Surrogate-model predictions

zinc-blende indium monophosphide in F-43m, no. 216, B_In-C_P associate by ML-HSE06 -> E_bind ((B_In-C_P)[-1] formed from B_In[0] + C_P[-1], isolated defects minus complex) -0.23 eV
monoclinic ZrO2 in P21/c, Li on Zr's site next to interstitial O by ML-predicted HSE06 -> E_bind ((Li_Zr-O_i)[0] formed from Li_Zr[0] + O_i[0], isolated defects minus complex) 1.68 eV
indium gallium zinc oxide in P2/m, no. 10, Al_Ga-K_i associate, an ordered alloy by estimated HSE06 -> E_bind (EF at the CBM, isolated defects minus complex) 0.07 eV
rock-salt magnesium monoxide, Sc_Mg-H_i associate by surrogate HSE06 -> E_bind ((Sc_Mg-H_i)[+2] formed from Sc_Mg[+1] + H_i[+1], isolated defects minus complex) -0.45 eV
BN in F-43m, F on N's site next to Si on N's site by surrogate HSE06 -> E_bind (neutral pair from neutral constituents, isolated defects minus complex) 3.31 eV
monoclinic hafnium(IV) oxide, Co_i-Li_i associate by ML-predicted HSE06 -> E_bind ((Co_i-Li_i)[+2] formed from Co_i[+1] + Li_i[+1], isolated defects minus complex) -0.07 eV
4H-SiC in P63mc, As on C's site next to Cl on Si's site by ML-HSE06 -> E_bind ((As_C-Cl_Si)[+2] formed from As_C[+1] + Cl_Si[+1], isolated defects minus complex) 0.56 eV
cubic ceric oxide, Li_Ce-W_Ce associate by estimated HSE06 -> E_bind (neutral pair from neutral constituents, isolated defects minus complex) 4.35 eV
α-aluminum(III) oxide in R-3c, no. 167, C_i-Li_i associate by ML-estimated HSE06 -> E_bind (neutral pair from neutral constituents, isolated defects minus complex) 4.07 eV
β-gallium sesquioxide in C2/m, no. 12, Ni_Ga-Zr_Ga associate by ML-HSE06 -> E_bind ((Ni_Ga-Zr_Ga)[+1] formed from Ni_Ga[0] + Zr_Ga[+1], isolated defects minus complex) 0.02 eV
diamond-cubic Ge in Fd-3m, vacancy of Ge next to interstitial Fe by ML-estimated HSE06 -> E_bind ((V_Ge-Fe_i)[-1] formed from V_Ge[-2] + Fe_i[+1], isolated defects minus complex) 1.79 eV
wurtzite aluminium nitride in P6_3mc, no. 186, C_N-Sn_Al associate by surrogate HSE06 -> E_bind (EF at midgap, isolated defects minus complex) 1.4 eV
2H-MoS2 in P63/mmc, Ca on Mo's site next to interstitial Ni by estimated HSE06 -> E_bind ((Ca_Mo-Ni_i)[0] formed from Ca_Mo[-1] + Ni_i[+1], isolated defects minus complex) 1.06 eV
anatase titanium(IV) oxide, Ca_Ti-Hf_Ti associate by estimated HSE06 -> E_bind (Fermi level at the host's own trapped hole's level, isolated defects minus complex) -0.04 eV
wurtzite gallium mononitride, Al_Ga-Zr_Ga associate by ML-HSE06 -> E_bind (neutral pair from neutral constituents, isolated defects minus complex) 0.01 eV
bixbyite diindium trioxide, Mg_In-Sc_In associate by ML-predicted HSE06 -> E_bind (EF at the CBM, isolated defects minus complex) 0.01 eV
c-boron monoarsenide, Al_B-V_B associate by estimated HSE06 -> E_bind (EF at midgap, isolated defects minus complex) 0.56 eV
zinc-blende SiGe, Pd_Ge-Sb_Ge associate, an ordered alloy by ML-HSE06 -> E_bind ((Pd_Ge-Sb_Ge)[+1] formed from Pd_Ge[0] + Sb_Ge[+1], isolated defects minus complex) 0.15 eV
wurtzite zinc monoxide, As_O-P_O associate by ML-HSE06 -> E_bind (neutral pair from neutral constituents, isolated defects minus complex) 1.43 eV
α-tin(II) oxide, Cl_O-V_O associate by ML-estimated HSE06 -> E_bind (EF at the VBM, isolated defects minus complex) -0.12 eV
zircon (ZrSiO4), Ca_Zr-Mg_Si associate by ML-predicted HSE06 -> E_bind (neutral pair from neutral constituents, isolated defects minus complex) 1.36 eV
rutile tin(IV) oxide, Si_O-N_i associate by ML-predicted HSE06 -> E_bind ((Si_O-N_i)[+5] formed from Si_O[+4] + N_i[+1], isolated defects minus complex) 2.04 eV
α-quartz silicon(IV) oxide in P3_221, no. 154, As_Si-Cd_Si associate by ML-HSE06 -> E_bind (neutral pair from neutral constituents, isolated defects minus complex) 4.3 eV
zircon-type hafnium(IV) silicate, Al_Si-P_O associate by ML-estimated HSE06 -> E_bind (neutral pair from neutral constituents, isolated defects minus complex) 2.8 eV